Estimates for ideal, clean interfaces

a film of tetragonal Ta2B(101) on tetragonal Ti5Te4(110) was studied in ML-estimated r2SCAN+rVV10, where its work of separation equals 2.1 J/m². Within ML-estimated r2SCAN+rVV10, a film of hexagonal Hf(0001) on rhombohedral Bi2Te3(0001) (remark: this method failed a lab check: work of separation) is found to have a work of separation of 2.2 J/m². Within ML-estimated r2SCAN+rVV10, a film of cubic FeCo(110) on orthorhombic IrSi(101) is found to have a work of separation of 4.1 J/m². a film of fcc Pt(100) on cubic GaSb(100) was studied in ML-estimated r2SCAN+rVV10 (remark: this method failed a lab check: work of separation), where its work of separation equals 3.6 J/m². Within ML-estimated r2SCAN+rVV10, a film of cubic Sc3InN(100) on trigonal SiO2(10-11) (remark: this method failed a lab check: work of separation) is found to have a work of separation of 3 J/m². P4/mmm NbIr(100) on R-3c LaCuO3(01-12) was studied in ML-estimated r2SCAN+rVV10, where its work of separation equals 6.8 J/m². Within ML-estimated r2SCAN+rVV10, a film of fcc Ni(110) on monoclinic TaSe3(001) is found to have a work of separation of 2.4 J/m². Within ML-estimated r2SCAN+rVV10, a film of tetragonal Zr2Si(101) on orthorhombic YBO3(100) (remark: this method failed a lab check: work of separation) is found to have a work of separation of 1.8 J/m². Within ML-estimated r2SCAN+rVV10, P-3m1 PtTe2(0001) on Fm-3m ThSe(100) is found to have a work of separation of 1.1 J/m². Pm-3m VIr3(110) on Pnma LaGaO3(100) was studied in ML-estimated r2SCAN+rVV10 (remark: this method failed a lab check: work of separation), where its work of separation equals 2.8 J/m². Sc(0001) bonded to anatase-structured TiO2(101) was studied in ML-estimated r2SCAN+rVV10 (remark: this method failed a lab check: a work of adhesion's change between two substrates), where its work of separation equals 2.9 J/m². Within ML-estimated r2SCAN+rVV10, TiAl(101) bonded to AlPO4(10−12) (remark: this method failed a lab check: a work of adhesion's change between two substrates) is found to have a work of separation of 1.2 J/m². Within ML-estimated r2SCAN+rVV10, Fd-3m TiW(100) [bcc (100)] on Pm-3m Ti3AlN(100) is found to have a work of separation of 3.3 J/m². Within ML-estimated r2SCAN+rVV10, P41212 TeO2(101) on I41/amd LuPO4(110) is found to have a work of separation of 0.5 J/m². Within ML-estimated r2SCAN+rVV10, I4/mcm Pt3Ge(112) on I4/m Hf5Te4(110) is found to have a work of separation of 2.4 J/m². Within ML-estimated r2SCAN+rVV10, Pnma IrGe(001) on Im-3m Li(110) is found to have a work of separation of 2.6 J/m². Within ML-estimated r2SCAN+rVV10, C2/m Hf2Te(001) on P4/mmm MnGa(001) is found to have a work of separation of 2 J/m². a film of body-centered tetragonal In(101) on tetragonal Ga2AsP(100) [zincblende (110)] was studied in ML-estimated r2SCAN+rVV10 (remark: this method failed a lab check: work of separation), where its work of separation equals 0.9 J/m². a film of B2 TiTc(111) on hexagonal CdS(0001)B was studied in ML-estimated r2SCAN+rVV10 (remark: this method failed a lab check: work of separation), where its work of separation equals 3.3 J/m². a film of cubic Co2MnGa(110) on cubic CaO(100) was studied in ML-estimated r2SCAN+rVV10 (remark: this method failed a lab check: work of separation), where its work of separation equals 1.1 J/m². a film of cubic Co2MnSi(111) on wurtzite-stannite Cu2MgSiSe4(010) was studied in ML-estimated r2SCAN+rVV10 (remark: this method failed a lab check: work of separation), where its work of separation equals 1.9 J/m². a film of rhombohedral Ni3S2(10-11) on monoclinic MoO2(010) was studied in ML-estimated r2SCAN+rVV10, where its work of separation equals 0.7 J/m². a film of cubic ScB12(100) on fcc Cu(110) was studied in ML-estimated r2SCAN+rVV10, where its work of separation equals 3.3 J/m². Within ML-estimated r2SCAN+rVV10, a film of hexagonal MnSb(10-10) on SiO2(100) [I-42d] (remark: this method failed a lab check: work of separation) is found to have a work of separation of 1.5 J/m².